Machine-learning estimates, not calculations

rhombohedral Y2C(10-14) deposited on cubic YbHg(111) by ML-r2SCAN+rVV10 -> separation work 1.73 J/m²
trigonal Ta2C(0001) deposited on tetragonal La2O2Te(101) by ML-r2SCAN+rVV10 (remark: this method failed a lab check: work of separation) -> separation work 0.81 J/m²
hexagonal Mg(10-10) deposited on cubic YB12(111) by ML-r2SCAN+rVV10 -> separation work 3.86 J/m²
rhombohedral RbLaO2(10-14) deposited on orthorhombic SrBi2Ta2O9(100) by ML-r2SCAN+rVV10 -> separation work 1.4 J/m²
R-3m Bi2Te3(0001) on Fm-3m GeTe(111) by ML-r2SCAN+rVV10 -> separation work 0.42 J/m²
Fm-3m Ag(100) on F-43m LiAlSi(100) by ML-r2SCAN+rVV10 (remark: this method failed a lab check: work of separation) -> separation work 2.01 J/m²
Sr(001) on TiSi(001) (FeB structure) by ML-r2SCAN+rVV10 (remark: this method has passed no lab check, and failed one on pairs that react) -> ideal work of separation (W_sep) 1.38 J/m²
CrB-type TaB(111) deposited on orthorhombic PdGe(011) by ML-r2SCAN+rVV10 -> separation work 2.97 J/m²
Ca(111)/MoC(10−10) interface by ML-r2SCAN+rVV10 (remark: this method has passed no lab check, and failed one on pairs that react) -> ideal work of separation (W_sep) 3.03 J/m²
cubic YZn(110) deposited on InSe(0001) [P-6m2] by ML-r2SCAN+rVV10 (remark: this method failed a lab check: work of separation) -> separation work 1.24 J/m²
cubic GaSb(110) deposited on rutile CoF2(101) by ML-r2SCAN+rVV10 -> separation work 0.56 J/m²
tetragonal PrSF(001) deposited on orthorhombic Sb2Se3(100) by ML-r2SCAN+rVV10 -> separation work 0.35 J/m²
tetragonal Nb3Si2(100) deposited on cubic Ta3Al2C(100) by ML-r2SCAN+rVV10 -> separation work 5.35 J/m²
C15 LuIr2(100) deposited on hexagonal YCu5(10-10) by ML-r2SCAN+rVV10 -> separation work 3.69 J/m²
hexagonal Zr5Si3(10-11) deposited on cubic CoSi2(111) by ML-r2SCAN+rVV10 -> separation work 3.29 J/m²
Ni(111)/YSi(111) interface by ML-r2SCAN+rVV10 (remark: this method has passed no lab check, and failed one on pairs that react) -> ideal work of separation (W_sep) 3.37 J/m²
rhombohedral Ni3C(10-14) deposited on fcc Co(110) by ML-r2SCAN+rVV10 -> separation work 3.95 J/m²
hexagonal Zr5Al3C(10-10) deposited on orthorhombic SrHfO3(001) by ML-r2SCAN+rVV10 (remark: this method failed a lab check: work of separation) -> separation work 1.8 J/m²
TaN(10-10) [P-62m] deposited on tetragonal Zr2Si(211) by ML-r2SCAN+rVV10 -> separation work 4.29 J/m²
P4/mmm NbRu(110) on P4mm BaTiO3(100) by ML-r2SCAN+rVV10 (remark: this method failed a lab check: work of separation) -> separation work 2.57 J/m²
NiAl(110)/Nb2O5(111) interface by ML-r2SCAN+rVV10 (remark: this method failed a lab check: a work of adhesion's change between two substrates) -> ideal work of separation (W_sep) 1.07 J/m²
tetragonal VNi3(101) deposited on D03 Fe3Al(110) by ML-r2SCAN+rVV10 -> separation work 4.76 J/m²
Zn(0001)/Y2SiO5(−111) interface by ML-r2SCAN+rVV10 (remark: this method failed a lab check: a work of adhesion's change between two substrates) -> ideal work of separation (W_sep) 0.75 J/m²
Pm-3m HfRu(110) on R-3c GaBO3(10-11) by ML-r2SCAN+rVV10 (remark: this method failed a lab check: work of separation) -> separation work 2.51 J/m²
P63/mcm Hf5Al3N(10-11) on Fddd TiGe2(111) by ML-r2SCAN+rVV10 -> separation work 3.12 J/m²
cubic NiAl(110) deposited on cubic PtAl(100) by ML-r2SCAN+rVV10 -> separation work 2.88 J/m²
tetragonal Ba2TiSi2O8(100) deposited on orthorhombic AlInN2(010) [wurtzite (10-10)] by ML-r2SCAN+rVV10 -> separation work 1.13 J/m²
Pm-3m LaCd(100) on Fm-3m DyH2(110) by ML-r2SCAN+rVV10 -> separation work 1.43 J/m²
tetragonal WSi2(001) deposited on orthorhombic Nb3B4(101) by ML-r2SCAN+rVV10 -> separation work 4.06 J/m²
Fm-3m Pd(111) on Pnma PtSi(011) by ML-r2SCAN+rVV10 -> separation work 3.68 J/m²
β′-TaRu(101) deposited on rhombohedral RbTmO2(10-14) by ML-r2SCAN+rVV10 (remark: this method failed a lab check: work of separation) -> separation work 1.72 J/m²
orthorhombic Ag2O3(010) deposited on monoclinic ZnWO4(110) by ML-r2SCAN+rVV10 -> separation work 1.65 J/m²